A fitted model's guesses for real and hypothetical materials.

We ran ML-DFT-r2SCAN on LaZn2Sb2 [Cmcm] and found that its predicted band gap is 0.0 eV.